Surrogate-model predictions

polar orthorhombic HfO2, nearest-neighbor pair of an extra, interstitial H atom and As at a Hf site / ML-estimated HSE06 (remark: shallow levels aren't counted) / transition level for +2/0 relative to the VBM 3.1 eV